Estimates, from a fitted model

Table. ML-estimated Young's modulus E [GPa].
Ta₄Ti₄O₀.₀₂ = 89
Zr₀.₄Nb₀.₆C = 472
Gd₀.₂₅Nd₀.₇₅Si = 125
Sc₁.₁₃Yb₀.₈₇Si₂O₇ = 201
Ta2Ti = 107
Co0.7Pt0.3Sn = 177
Ba₀.₉₂Ni₄Sb₅Ge₇ = 123
Nb0.38Ta0.53V0.081Ti0.009C = 499
Er2SrAl2O7 = 268
Fe3.68Ge0.32N0.95 [I4/mcm] = 186
Pd₀.₁Co₀.₉ = 212
Mg₂Ru = 104
FeAl2 [P6/mmm] = 199
Ga₃Co₂ = 187
Co₂Ca = 94
Ti0.65Ta0.099Zr0.011V0.24C = 466